# Approximate values from a learned model for materials that may not exist (not calculations)

| Formula | Space group | Theory | Result |
|---|---|---|---|
| monoclinic Fe3Cr4Ca4Cs2F28 | P2/c | ML-r2SCAN+U and HSE06 | highest polar longitudinal frequency 644 cm-1 |
| trigonal Pd4Ga2V3S6O28 | P-3 | ML-r2SCAN+U and HSE06 | strongest infrared line 1007 cm-1 |
| MgV4Ca5 | P4/mmm | ML-DFT-r2SCAN | interband ε2 (1.5 eV) 18.8 |
| tetragonal ordered BaIr2Ga1.5Al0.5 | P-4m2 | ML-DFT-r2SCAN | permittivity at 633 nm (ε2) 22.0 |